A fitted model's guesses for possibly hypothetical materials (not simulated directly).

With ML-r²SCAN+rVV10, we obtain for the Sb(01-12)/single-layer MoSi<sub>2</sub>N<sub>4</sub> junction a unrelaxed work of separation of 0.31 J/m². Calculations on a-(In<sub>2</sub>O<sub>3</sub>)<sub>0.35</sub>(ZnO)<sub>0.601</sub>(B<sub>2</sub>O<sub>3</sub>)<sub>0.049</sub> with ML-r²SCAN+rVV10 (remark: a learned potential made the glass) yield a Young's modulus of 99 GPa. Calculations on monoclinic Li<sub>4</sub>CdO<sub>3</sub> in Cc with ML-r2SCAN yield a predicted band gap of 2.64 eV. With ML-HSE06, we obtain for the (100) surface of TbTiO3 in Pnma (from the bulk band edges) (remark: 4f levels left out) an ionization potential of 3.78 eV. With ML-r2SCAN, we obtain for rhombohedral Ca<sub>4</sub>Ti<sub>2</sub>Co<sub>3</sub>Ni<sub>3</sub> in R-3m a shear modulus of 32.4 GPa. Calculations on the (10-1) surface of In3SbSe6 in P21/m with ML-r²SCAN+rVV10 yield an ionization potential of 5.57 eV. Calculations on tetragonal SrGa<sub>6</sub>Zn<sub>2</sub> in P4/mmm with ML-r²SCAN+rVV10 yield a shear modulus of 19.9 GPa. With ML-r²SCAN+rVV10 with HSE06 band edges, we obtain for Mg(0001) on a bixbyite-structured In<sub>2</sub>O<sub>3</sub>(110) substrate an electron barrier of -0.57 eV.